A fitted model's guesses for possibly hypothetical materials:

[ML-hybrid DFT (HSE06)] NaBiF4 in P1: birefringence Δn = 0.041
[ML-r2SCANh, of the electrons alone, at long wavelengths] CaZr2O5 in C2/c: birefringence Δn = 0.062
[ML-hybrid DFT (HSE06)] Ca3Lu2O6 in I4/mmm: birefringence Δn = 0.046
[ML-hybrid DFT (HSE06)] Y2CuB4O10 in P21/c: birefringence Δn = 0.048
[ML-hybrid DFT (HSE06)] EuScIn2O6 in C2/c: birefringence Δn = 0.058
[ML-hybrid DFT (HSE06)] Sr2Al2P3 in P212121: birefringence Δn = 0.063
[ML-DFT (r2SCAN)] LuSb3O6 in R-3: birefringence Δn = 0.103
[ML-hybrid DFT (HSE06)] La3CoGaS7 in P4/mbm: birefringence Δn = 0.037
[ML-DFT (r2SCAN)] LaMgSiPSe2S4 in Pm: birefringence Δn = 0.175
[ML-r2SCAN+U and HSE06] AgMnO6 in P-1: birefringence Δn = 0.905
[ML-hybrid DFT (HSE06)] Be7FeSi4O16 in P-1: birefringence Δn = 0.028
[ML-r2SCAN, of the electrons alone, at long wavelengths] K2Zn3Te4 in Cm: birefringence Δn = 0.193